{"formula": "Sn3I4Br2", "sg": "P-3m1", "xc": "ML-HSE06", "estimated E_g [eV]": 2.29}
{"formula": "cubic vanadium manganese iron silicide VMnFeSi", "sg": "#216", "xc": "ML-HSE06", "high-frequency relative permittivity": 22.8}
{"formula": "ZrRu2 on CdSe(000-1)", "xc": "ML-r²SCAN", "interfacial energy per unit area (γ_int) [J/m2]": 0.10}
{"formula": "tetragonal Ag2MgSiS4", "sg": "#121", "case": "S vacancy", "xc": "ML-DD-RSH-CAM", "remark": "further charges may be stable", "trap level E_t − E_v (+/0) [eV]": 1.10}